formula  method  remark  Young's modulus [GPa]
a-Zn₁₂Ge₃₁Se₅₇ (at.%)  ML-r2SCAN+rVV10  a learned potential made the glass  25.9
Hf₉₇Si₃ amorphous alloy (at.%, density 2.289 g/cm³)  ML-r2SCAN+rVV10  a learned potential made the glass  89
a-In₁₂Sb₃₇Te₅₁ (at.%)  ML-r2SCAN+rVV10  a learned potential made the glass  23.4
a-Al₀.₆₂Si₀.₃₈O₀.₈₈N₀.₅₄  ML-r2SCAN+rVV10  a learned potential made the glass  173
amorphous Al78Si17Ba5 oxide  ML-r2SCAN+rVV10  a learned potential made the glass  123
a-ZnO-BaO (molar ratio 81:19)  ML-r2SCAN+rVV10  a learned potential made the glass  66
a-SiO₂–Ta₂O₅–HfO₂ (56.6 mol% SiO₂, 20.5 mol% Ta₂O₅, 22.9 mol% HfO₂)  ML-r2SCAN+rVV10  a learned potential made the glass  76
a-B₂O₃–Ta₂O₅–Na₂O–Al₂O₃ (34 mol% B₂O₃, 26 mol% Ta₂O₅, 24 mol% Na₂O, 16 mol% Al₂O₃)  ML-r2SCAN+rVV10  a learned potential made the glass  58